Machine-learning estimates, not calculations

- B4 zinc(II) oxide, Nb–Si defect pair (Nb_{Zn}–Si_{O}): ML-predicted HSE06 hybrid DFT pairing energy (energy released on pairing) for Nb_{Zn} (q = +2) + Si_{O} (q = 0) ⇌ (Nb_{Zn}–Si_{O}) (q = +2) 0.65 eV